Surrogate-model predictions

Formula  Space group  System  Theory  Remark  Result
InGaZnO4  P2/m  Ge on Ga's site next to interstitial Fe, an ordered alloy  estimated HSE  shallow levels aren't counted  (4+/3+) level relative to the valence band maximum 0.29 eV
zinc(II) oxide (ZnO)  -  Be_{i}-V_{Zn}  ML-predicted HSE  shallow levels aren't counted  (1+/0) level relative to the valence band maximum 0.16 eV
alpha-aluminium oxide  R-3c, #167  Cl_{i}-P_{Al}  ML-estimated HSE  shallow levels aren't counted  (1−/3−) level relative to the valence band maximum 6.53 eV
monoclinic zirconium oxide  P2_1/c, #14  P_{Zr}-Mg_{Zr}  ML-predicted HSE  shallow levels aren't counted  (1+/1−) level relative to the valence band maximum 1.39 eV
germanium (Ge)  -  K_{i}-Sb_{Ge}  ML-HSE  shallow levels aren't counted  (2+/0) level relative to the valence band maximum 0.66 eV
cubic indium sesquioxide  -  Ca_{In}-C_{O}  ML-predicted HSE  shallow levels aren't counted  (5+/3+) level relative to the valence band maximum 2.01 eV
rhombohedral LaAlO3  R-3c  K on Al's site next to interstitial H  surrogate HSE  shallow levels aren't counted  (1−/3−) level relative to the valence band maximum 4.67 eV
hexagonal La2O3  P-3m1  Cd on La's site next to a vacancy of O  surrogate HSE  shallow levels aren't counted  (1+/0) level relative to the valence band maximum 3.96 eV
diamond (carbon)  -  P_{C}-Ba_{C}  ML-estimated HSE  shallow levels aren't counted  (1+/0) level relative to the valence band maximum 2.2 eV
h-boron nitride  P6_3/mmc, #194  Li_{B}-As_{N}  ML-HSE  shallow levels aren't counted  (0/1−) level relative to the valence band maximum 3.09 eV
gallium(III) phosphide (GaP)  -  Ga_{i}-Fe_{i}  surrogate HSE  shallow levels aren't counted  (1+/1−) level relative to the valence band maximum 2.01 eV
diamond cubic Si  Fd-3m  interstitial C next to interstitial Fe  ML-predicted HSE  shallow levels aren't counted  (0/1−) level relative to the valence band maximum 1.04 eV
monoclinic hafnium dioxide  -  Ni_{i}-La_{Hf}  surrogate HSE  shallow levels aren't counted  (2−/3−) level relative to the valence band maximum 5.62 eV
beta-trisilicon tetranitride  -  O_{N}-As_{N}  ML-predicted HSE  shallow levels aren't counted  (1+/1−) level relative to the valence band maximum 3.7 eV
zinc-blende Si0.5Ge0.5  -  Cu_{Si}-Au_{Si}, ordered arrangement of the alloy atoms  ML-predicted HSE  shallow levels aren't counted  (0/1−) level relative to the valence band maximum 0.27 eV
ordered Hf0.5Zr0.5O2  Pc, #7  La_{Zr}-Br_{O}, ordered arrangement of the alloy atoms  estimated HSE  shallow levels aren't counted  (0/2−) level relative to the valence band maximum 5.05 eV
zinc-blende GaAs  F-43m  Ga on As's site next to Mn on Ga's site  surrogate HSE  shallow levels aren't counted  (0/1−) level relative to the valence band maximum 0.5 eV
beta-Ga2O3  C2/m  Ag on Ga's site next to a vacancy of Ga  ML-estimated HSE  shallow levels aren't counted  (1+/0) level relative to the valence band maximum 1.55 eV
zinc-blende boron monoarsenide  -  V_{B}-Ca_{B}  surrogate HSE  shallow levels aren't counted  (2−/3−) level relative to the valence band maximum 1.68 eV
ceria (cerium(IV) oxide)  Fm-3m, #225  Sr_{Ce}-C_{Ce}  surrogate HSE  shallow levels aren't counted  (2−/4−) level relative to the valence band maximum 3.27 eV
2H-MoS2  P63/mmc  Ta on Mo's site next to Ti on Mo's site  ML-HSE  shallow levels aren't counted  (1−/2−) level relative to the valence band maximum 0.61 eV
aluminium nitride (AlN)  -  Ca_{Al}-Ba_{Al}  ML-HSE  shallow levels aren't counted  (2+/1+) level relative to the valence band maximum 0.33 eV
antiferrodistortive strontium titanium oxide  -  Ca_{Ti}-C_{Sr}  ML-HSE  shallow levels aren't counted  (2+/0) level relative to the valence band maximum 0.86 eV
C-type yttrium(III) oxide  -  Zn_{Y}-W_{Y}  ML-predicted HSE  shallow levels aren't counted  (0/1−) level relative to the valence band maximum 4.66 eV
zircon-type hafnium orthosilicate  -  Ta_{Hf}-N_{O}  ML-predicted HSE  shallow levels aren't counted  (0/1−) level relative to the valence band maximum 5.52 eV
sinoite (disilicon dinitride oxide)  -  S_{O}-Hf_{Si}  ML-estimated HSE  shallow levels aren't counted  (1+/0) level relative to the valence band maximum 1.22 eV
2H-tungsten disulphide  -  V_{S}-Ga_{W}  surrogate HSE  shallow levels aren't counted  (2−/3−) level relative to the valence band maximum 1.2 eV
rutile GeO2  P42/mnm  Li on Ge's site next to Sr on Ge's site  ML-predicted HSE  shallow levels aren't counted  (2−/3−) level relative to the valence band maximum 2.22 eV
anatase TiO2  I41/amd  B on Ti's site next to Li on Ti's site  estimated HSE  shallow levels aren't counted  (2−/4−) level relative to the valence band maximum 1.79 eV
cubic scandium(III) oxide  Ia-3, #206  Ta_{Sc}-Sn_{Sc}  ML-predicted HSE  shallow levels aren't counted  (3+/1+) level relative to the valence band maximum 3.76 eV
cuprite (dicopper oxide)  -  Sr_{Cu}-P_{O}  estimated HSE  shallow levels aren't counted  (1+/0) level relative to the valence band maximum 0.36 eV